Predictions of a model fitted to DFT for known or invented materials (not calculations).

## LaMnSbO6 [P312]
ML-r²SCAN+U results
phonon band centre: 378 1/cm

## monoclinic Ba$_2$FeO$_5$Y [P2$_1$/c]
ML-r²SCAN+U results
phonon band centre: 269 1/cm

## rhombohedral Ag$_3$BSe$_3$ [R$\bar{3}$]
ML-r²SCAN+rVV10 results
phonon band centre: 171 1/cm

## monoclinic Ga$_4$GeO$_8$ [C2/m]
ML-DFT-r2SCAN results
phonon band centre: 406 1/cm

## monoclinic N$_7$P$_3$Sr$_3$ [P2/c]
ML-DFT-r2SCAN results
phonon band centre: 481 1/cm

## trigonal Ag$_4$Ba$_8$Ga$_5$PtTi$_3$ [P3m1]
ML-DFT-r2SCAN results
phonon band centre: 101 1/cm

## rhombohedral chromium(III) telluride [R$\bar{3}$]
ML-DFT-r2SCAN results
phonon band centre: 141 1/cm

## orthorhombic Cl$_2$H$_4$N$_2$NiP$_6$Te [Pmma]
ML-r²SCAN+rVV10 results
phonon band centre: 598 1/cm

## monoclinic O$_{11}$P$_2$V$_3$ [P2$_1$/c]
ML-r²SCAN+U results
phonon band centre: 487 1/cm

## orthorhombic hafnium oxide sulfate [Pnma]
ML-DFT-r2SCAN results
phonon band centre: 482 1/cm

## monoclinic Cd$_3$Cl$_6$HfTe$_2$ [P2$_1$/c]
ML-r²SCAN+rVV10 results
phonon band centre: 133 1/cm

## LiZn4AsP2 [R-3m]
ML-DFT-r2SCAN results
phonon band centre: 175 1/cm

## rhombohedral B$_2$FeO$_6$Zr [R$\bar{3}$]
ML-r²SCAN+U results
phonon band centre: 520 1/cm

## monoclinic Ba$_2$LaNbO$_6$ [P2$_1$/c]
ML-DFT-r2SCAN results
phonon band centre: 259 1/cm

## La2Pu2Cd4As4SeO3 [C2/c]
ML-DFT-r2SCAN results
phonon band centre: 157 1/cm

## orthorhombic HgO$_7$Sc$_4$ [Pmn2$_1$]
ML-DFT-r2SCAN results
phonon band centre: 347 1/cm